Estimates, from a fitted model

# ML-estimated volume per atom [Å³/atom]; ML-estimated Debye temperature [K]; ML-estimated rigidity [GPa]; ML-estimated enthalpy of formation from the elements [eV per atom]
Cs3Nb2PS11 | 28.7 177 9.1 -1.02
B7K9Na3Nd3O21 | 14.47 381 26.5 -2.68
N5Se5Cl | 20.5 169 7.1 0.48
Y2CrO6 | 12.66 442 48.3 -3.00
Y6FeTe2 | 26.6 233 33.3 -0.76
B5H6O4S3 | 13.22 267 7.2 -1.03
EuIr2IO9 | 13.74 296 43.1 -1.26
Cs2MgBi2Se5 | 32.8 152 13.4 -0.93
Y3NSn | 21.6 351 65 -1.23
Sc0.95Fe0.05H20C4O | 8.89 332 6.1 -0.32
CsNb3Se2O12 | 15.40 321 31.9 -2.16
MnSr | 31.8 179 12.1 0.07
Ce3MgI3 | 35.7 149 14.1 -1.24
Rb6CuSe4 | 38.1 148 7.7 -1.17
CeHNi (Pnma) | 14.96 257 30.1 -0.53
MgH2S2O8 | 11.16 445 25.1 -1.74
Ge2PS2 | 22.3 253 18.1 -0.35
Rb2LiInMo3O12 | 17.14 268 17.1 -2.12
K4Se8SrV2 | 29.9 164 9.1 -1.22
OsAsAu (No. 129) | 16.47 275 71 0.04
Ca12CeZr3MnN14 | 15.69 480 60 -1.38
Rb5Pt2C10N11 | 21.5 159 6.4 -0.18
LiIr2O4 | 10.76 332 52 -1.11
Tb0.49Sc0.51 | 28.3 220 25.6 -0.10
Sr4.99Eu0.01As8 (No. 12) | 27.9 258 27.4 -0.97
TmH5C4SN2O7 | 10.30 338 16.1 -1.16
Cs3SrFeAs4O14 | 17.52 294 23.0 -1.92
C3Se6K8 | 30.7 168 7.1 -0.79
CaZn2P2O8 | 13.07 408 28.7 -2.64
Ca4MoAl12HO24 | 12.27 571 51 -3.28
PrCoMo2O8 | 14.16 345 33.3 -2.32
CaS4O13 (No. 15) | 13.71 311 13.0 -1.68